Machine-learning estimates, not calculations

When one Na atom in an interstitial position and Mg occupying one Hf site side by side in monoclinic HfO2 is calculated with ML-HSE06 (remark: shallow levels aren't counted), the thermodynamic +1/-1 level above the valence band is 0.99 eV.